ML-r2SCAN gives crystalline Nb3TiN4 deposited on amorphous Al2O3, interfacial oxygen 4.5 nm⁻² (remark: a learned potential made the glass) a unrelaxed work of separation of 3.64 J/m². ML-r2SCAN gives Mg3Hf deposited on amorphous Al2O3, interfacial oxygen 7 nm⁻² (remark: a learned potential made the glass) a unrelaxed work of separation of 2.56 J/m². ML-r2SCAN predicts that Mo3La deposited on amorphous HfO2 (remark: a learned potential made the glass) has a unrelaxed work of separation of 2.68 J/m². ML-r2SCAN predicts that Co3Sc deposited on amorphous HfO2 (remark: a learned potential made the glass) has a unrelaxed work of separation of 3.36 J/m². ML-r2SCAN predicts that Ir3Tc on amorphous Al2O3 (remark: a learned potential made the glass) has a unrelaxed work of separation of 1.67 J/m². ML-r2SCAN predicts that Ti3Pt deposited on amorphous HfO2 (remark: a learned potential made the glass) has a unrelaxed work of separation of 3.73 J/m². ML-r2SCAN predicts that crystalline Nb3HfC4 deposited on amorphous Al2O3 (remark: a learned potential made the glass) has a unrelaxed work of separation of 1.28 J/m². ML-r2SCAN predicts that Mo3Si deposited on amorphous Al2O3 (remark: a learned potential made the glass) has a unrelaxed work of separation of 1.62 J/m².